Surrogate-model predictions

| Formula | Space group | Case | Theory | Remark | Result |
|---|---|---|---|---|---|
| cubic CaF2 | - | S_{F}-C_{F} | surrogate HSE06 | shallow levels aren't counted | (1-/2-) double acceptor level below the conduction band 3.01 eV |
| InGaZnO4 | P2/m | La on In's site next to Nb on Zn's site, an ordered alloy | surrogate HSE06 | shallow levels aren't counted | (3+/2+) triple donor level below the conduction band 0.82 eV |
| 4H-CSi | - | Se_{Si}-Re_{C} | ML-HSE06 | shallow levels aren't counted | (2+/1+) double donor level below the conduction band 1.66 eV |
| c-Si | - | defect pair of a vanadium interstitial defect and a silicon self-interstitial | ML-HSE06 | shallow levels aren't counted | (0/1-) acceptor level below the conduction band 0.04 eV |
| 2H-Se2W | - | Cl_{i}-Sc_{W} | ML-predicted HSE06 | shallow levels aren't counted | (0/1-) acceptor level below the conduction band 1.13 eV |
| monoclinic O2Zr | P21/c, no. 14 | W_{Zr}-Ti_{Zr} | ML-predicted HSE06 | shallow levels aren't counted | (3+/2+) triple donor level below the conduction band 5.11 eV |
| zincblende InP | F-43m, no. 216 | C_{P}-B_{In} | surrogate HSE06 | shallow levels aren't counted | (2+/1-) transition level below the conduction band 1.31 eV |
| sinoite (N2OSi2) | - | defect pair of a vanadium interstitial defect and a scandium substitutional on silicon | ML-predicted HSE06 | shallow levels aren't counted | donor ionization energy (1+/0) 3.5 eV |
| rutile GeO2 | P42/mnm | F on O's site next to interstitial Cr | estimated HSE06 | shallow levels aren't counted | (4+/3+) transition level below the conduction band 2.83 eV |
| HfSiO4 | I41/amd | I on O's site next to interstitial Co | ML-predicted HSE06 | shallow levels aren't counted | (2+/1+) double donor level below the conduction band 2.3 eV |
| diamond-cubic Ge | - | In_{Ge}-Al_{Ge} | estimated HSE06 | shallow levels aren't counted | (1-/2-) double acceptor level below the conduction band 0.38 eV |
| ordered Hf0.5Zr0.5O2 | Pc, no. 7 | W_{Hf}-Li_{Hf}, an ordered alloy | ML-predicted HSE06 | shallow levels aren't counted | (2+/1+) double donor level below the conduction band 4.7 eV |